Neural-network predictions for known or invented materials (not first-principles results)

Compound & Space group & Case & Theory & Remark & Result \\
\hline
Zr$_2$Ga on a N-terminated diamond(001) substrate & - & - & ML-r2SCAN with HSE06 band edges & this method failed a lab check & φ$_{Bn}$ 3.52 eV \\
amorphous Al$_{27.2}$Nb$_{6.6}$Hf$_{2.9}$O$_{63.2}$ & - & - & ML-r2SCAN with HSE06's shift & a learned potential made the glass; this method failed a lab check & predicted Tauc-plot optical bandgap 4.47 eV \\
amorphous Ge35Te49Ag16 & - & - & ML-r2SCAN+rVV10 & a learned potential made the glass & tensile modulus 33.3 GPa \\
MgHg2ZnTe4 & I-42m & (102) surface, from the bulk band edges & ML-r2SCAN+rVV10 & - & ionization energy 5.42 eV \\
ScTi3N5 & Cmc21 & (312) surface & ML-DFT (r2SCAN) & - & surface energy per unit area 1.46 J m⁻² \\
SrAg$_2$F$_6$ & P-1, no. 2 & - & ML-r2SCAN+rVV10 & - & conduction-band effective mass 14.2 m_e \\
MgBe4Zn4N6 & P-1 & - & ML-DFT (r2SCAN) & - & ΔE$_f$ -0.63 eV atom⁻¹ \\
Ti3Ge & Pm-3n & (210) surface & ML-DFT (r2SCAN) & - & surface energy per unit area 1.88 J m⁻² \\